Learned estimates of DFT results for known or invented materials (not simulated directly):

Task: estimate the ML-r²SCAN+rVV10 result for the LaScO₃(001) (orthorhombic perovskite structure)/Ru(0001) interface (remark: this method failed a lab check).
Answer: W_sep 1.72 J/m2

Task: estimate the ML-r²SCAN+rVV10 result for a (101̄0) slab of Ga₂Zn₃ [#164].
Answer: electron work function 4.30 eV

Q: What does ML-r²SCAN+rVV10 give for Rb₂Se₂S [#36] (remark: without LO-TO splitting)?
A: The highest optical phonon frequency at Γ is 387 cm^-1.

Task: estimate the ML-r2SCAN result for Zr3Co2Ag [P4/mmm].
Answer: Drude plasma frequency 3.43 eV

Q: What does ML-r2SCAN give for Ra₃Al₃N₅ [#59]?
A: The r2SCAN electronic dielectric constant is 5.81.

Task: estimate the ML-HSE06 on a learned potential's paths result for vacancy-mediated beryllium self-diffusion in rocksalt beryllium sulphide (ion charge: 2, path: the easiest).
Answer: migration energy 1.02 eV

Task: estimate the ML-r2SCAN result for Sr₆Ti₅W₃O₂₁ [#164].
Answer: electron effective mass m* 1.05 m₀

Q: What does ML-HSE06 give for CaHfS₃ (calcium hafnium sulfide) [#146]?
A: The predicted energy gap is 3.00 eV.

Q: What does ML-r2SCAN give for amorphous SiO2/HfO2 with an oxide layer of Ac, at 3.6×10¹⁴ cations/cm² (remark: a learned potential made the glass; this method failed a lab check; the HfO2 is largely crystalline)?
A: The shift in threshold voltage is -0.599 V.

Q: What does ML-r²SCAN+rVV10 with HSE06 band edges give for a Ge₂Sb₂Te₅(0001) [P3̄m1]/Zn₂PN₃(100) [Cmc2₁] junction?
A: The valence-band edge of Ge₂Sb₂Te₅ above that of Zn₂PN₃ is 0.95 eV.

Task: estimate the ML-r2SCAN result for Ho₃Cu₇Si₄ [#12].
Answer: modulus of elasticity in shear 68 GPa

Task: estimate the ML-r²SCAN+rVV10 result for the Sr₂TiO₄(001) (K2NiF4 structure)/Ga(010) interface (remark: this method failed a lab check).
Answer: W_sep 0.96 J/m2

Task: estimate the ML-r2SCAN result for Sr₂MgAg₃Ga₄ [#115].
Answer: enthalpy of formation -0.32 eV per atom

Q: What does an ML model of a learned potential give for amorphous AlAsSeS (atomic ratio Al:As:Se:S = 7:41:38:14)?
A: The mass density is 3.96 g cm⁻³.

Task: estimate the ML-PBEsol result for a (103) slab of Eu₃Dy₂Si₃ [#123].
Answer: surface energy per unit area 0.98 J/m2

Task: estimate the ML-HSE06 result for Sc₉MnNi₅Se₃S₇ [#25].
Answer: predicted energy gap 0.00 eV